| crystal | functional | Ec − EF at the interface [eV] |
|---|---|---|
| Ti(0001) on a BeAl2O4(100) substrate | ML-r²SCAN+rVV10 with HSE06 band edges | 4.00 |
| RuAl(110) on In2O3(110) (bixbyite structure) | ML-r²SCAN+rVV10 with HSE06 band edges | -0.36 |
| TiAl(101) on a LiAlO2(100) substrate | ML-r²SCAN+rVV10 with HSE06 band edges | 2.07 |
| Ta(110) on a BaSO4(001) substrate | ML-r²SCAN+rVV10 with HSE06 band edges | 3.02 |